{"formula": "orthorhombic ZnCdSe2", "sg": "Pna2_1", "xc": "ML-r2SCAN+rVV10", "effective mass (holes) [m0]": 0.86}
{"formula": "Ni2CoO2(BO3) ludwigite", "xc": "ML-r2SCAN+U", "effective mass (holes) [m0]": 3.01}
{"formula": "tetragonal RbZn4P3", "sg": "P4/mmm", "xc": "ML-DFT-r2SCAN", "effective mass (holes) [m0]": 0.66}
{"formula": "CsScCl4", "sg": "Pbcn", "xc": "ML-r2SCAN+rVV10", "effective mass (holes) [m0]": 6.6}